Rough figures, taken from calculations and perturbed at random.

If approximate hybrid DFT (HSE06) is used for a vacant nitrogen site adjacent to an oxygen atom occupying a nitrogen lattice site in wurtzite gallium mononitride, the resulting E(+1/0) - E_VBM is 2.83 eV.
This section concerns diffusion of the Sn_Al-Va_Al complex in fcc aluminium, whose formation energy of a vacancy in approximate DFT (r2SCAN) is 0.38 eV.
For a bilayer with ZrSeS on top of PtSe2, the Ec(ZrSeS) - Ec(PtSe2) expected from approximate r2SCAN+rVV10 with HSE06 band edges is -0.98 eV.
Within approximate r2SCAN with HSE06 band edges, the hole injection barrier for Cr3Si on ZnO(000-1) (remark: this method failed its lab check) comes to about 2.85 eV.
What does approximate DFT (r2SCAN) give for the upper-bound estimate of the three-dimensional migration energy barrier of Cu migration by the interstitial mechanism in GeO2 (P3121, α-quartz, charge +1)? about 0.52 eV.
We report the approximate hybrid DFT (HSE06) binding energy Eb (EF at the VBM, energy cost of separating the pair) for O on C's site next to P on C's site in C (Fd-3m) as -0.51 eV.
